Estimated by a model fitted to DFT

L12 Ni3Si(111) grown on hexagonal Sr(10-10) by surrogate r²SCAN+rVV10 => W_sep 2.28 J/m2
cubic ThN(100) grown on L12 CuAu3(110) by surrogate r²SCAN+rVV10 => W_sep 2.49 J/m2
monoclinic ZrTe3(001) grown on tetragonal V3B2(201) by surrogate r²SCAN+rVV10 => W_sep 1.97 J/m2
hexagonal Zr3Al3C5(0001) grown on WC-type MoP(0001) by surrogate r²SCAN+rVV10 => W_sep 5.26 J/m2
hexagonal MoN(11-20) grown on fcc Pt(111) by surrogate r²SCAN+rVV10 => W_sep 3.89 J/m2
CrB-type NiB(111) grown on tetragonal AgLaOS(102) by surrogate r²SCAN+rVV10 (remark: this method failed a lab check: work of separation) => W_sep 1.44 J/m2
cubic TiRu(100) grown on trigonal B2O3(01-11) by surrogate r²SCAN+rVV10 (remark: this method failed a lab check: work of separation) => W_sep 1.45 J/m2
trigonal HfTe2(0001) grown on hexagonal Nb2AlC(0001) by surrogate r²SCAN+rVV10 => W_sep 1.69 J/m2
rhombohedral B6P(0001) grown on rock-salt LiI(100) by surrogate r²SCAN+rVV10 => W_sep 0.6 J/m2
perovskite Ti3AlC(111) grown on hexagonal InN(10-10) by surrogate r²SCAN+rVV10 (remark: this method failed a lab check: work of separation) => W_sep 3.77 J/m2
Zr(0001) on MgGa2O4(001) (spinel structure) by surrogate r²SCAN+rVV10 (remark: this method failed a lab check: a work of adhesion's change between two substrates) => W_sep 2.37 J/m2
hexagonal VB2(10-12) grown on trirutile MgSb2O6(001) by surrogate r²SCAN+rVV10 (remark: this method failed a lab check: work of separation) => W_sep 3.56 J/m2
hexagonal Ti2AlC(0001) grown on hexagonal Sc5Ge3(0001) by surrogate r²SCAN+rVV10 => W_sep 3.45 J/m2
hexagonal TaB2(0001) grown on trigonal SrSb2O6(11-20) by surrogate r²SCAN+rVV10 (remark: this method failed a lab check: work of separation) => W_sep 4.27 J/m2
tetragonal InBi(102) grown on orthorhombic Rb2PtS2(011) by surrogate r²SCAN+rVV10 (remark: this method failed a lab check: work of separation) => W_sep 0.33 J/m2
tetragonal SnO2(101) grown on orthorhombic Sr3P4(010) by surrogate r²SCAN+rVV10 => W_sep 1.54 J/m2
cubic HfO2(111) grown on tetragonal La2O2Te(101) by surrogate r²SCAN+rVV10 => W_sep 0.72 J/m2
rock-salt HgPo(110) grown on cubic CaSe(100) by surrogate r²SCAN+rVV10 (remark: this method failed a lab check: work of separation) => W_sep 0.49 J/m2
monoclinic Co2Al9(001) grown on β-Mo2N(001) by surrogate r²SCAN+rVV10 => W_sep 3.73 J/m2
sillenite Bi12GeO20(100) grown on tetragonal AgTaF6(001) by surrogate r²SCAN+rVV10 => W_sep 0.79 J/m2
β′-TaRu(111) grown on orthorhombic Ta5B6(111) by surrogate r²SCAN+rVV10 => W_sep 5.12 J/m2
tetragonal Sn(110) grown on tetragonal CuAl2(101) by surrogate r²SCAN+rVV10 => W_sep 1.64 J/m2
bcc Cs(100) grown on CrB-type NiB(110) by surrogate r²SCAN+rVV10 => W_sep 0.99 J/m2
P4/mmm MnPt(110) on Fd-3m LaRu2(110) by surrogate r²SCAN+rVV10 => W_sep 3.64 J/m2